# A fitted model's guesses for real and hypothetical materials

tetragonal Mg2TiPd9 (space group P4/mmm, #123) / ML-r2SCAN / bulk modulus B: 158 GPa
Cu4Ga (space group I4/m) / ML-r2SCAN, quasi-harmonic to first order / average linear CTE at 300 K (r2SCAN): 16.5 ×10⁻⁶ K⁻¹
cubic Mn3V2Ag3 (space group Pm-3m, #221) / ML-r2SCAN / mean linear CTE at 300 K: 15.3 ×10⁻⁶ K⁻¹
tetragonal AgPdTe (space group P4/nmm, #129) / ML-r2SCAN / enthalpy of formation: -0.19 eV per atom
Zn(0001)/ReO3(110) (rhenium trioxide structure) interface / ML-r2SCAN+rVV10 (remark: this method failed a lab check) / separation work: 0.59 J/m²
orthorhombic RbLiNdScMo2O10 (space group Pbcn, #60) / ML-r2SCAN+rVV10 (remark: without LO-TO splitting) / ω_max(Γ): 957 cm⁻¹
a-Te0.64Sr0.36O1.64 / ML-r2SCAN (remark: a learned potential made the glass) / static dielectric constant ε0: 14.7
a-Al2O3 with a crystalline CdCa metal gate / ML-r2SCAN (remark: a learned potential made the glass; this method failed a lab check) / effective work function of the metal on the dielectric: 3.29 eV
interface between a-Al0.9Ho0.1O1.29N0.14 and GaAs / ML-r2SCAN with hybrid band edges (remark: a learned potential made the glass; this method failed a lab check; 4f levels left out) / barrier height for electrons going from the semiconductor to the insulator: 2.08 eV
tetragonal ZrRh12 (space group I4/mmm, #139), Va_Zr^0, Zr-rich / ML-r2SCAN / defect formation enthalpy ΔHf: 5.30 eV
rhombohedral Rb6PdSi2 (space group R-3m, #166) / ML-r2SCAN / shear elastic modulus: 4.32 GPa
amorphous Ge14Se49S37 / ML-r2SCAN (remark: a learned potential made the glass) / static dielectric constant ε0: 6.44
tetragonal Sr2MgCu4Ge3 (space group P-4m2, #115) / ML-r2SCAN / shear elastic modulus: 38.2 GPa
triclinic Rb2AgPS4 (space group P-1, #2) / ML-r2SCAN / estimated Eg: 2.71 eV
MgIn4SnS8 (space group F-43m) / ML-r2SCAN / bulk modulus B: 68 GPa
rhombohedral LN (LiNbO3) (space group R-3, #148), Cl_O / ML-HSE06 (remark: further charges may be stable) / acceptor ionization energy (0/−): 4.35 eV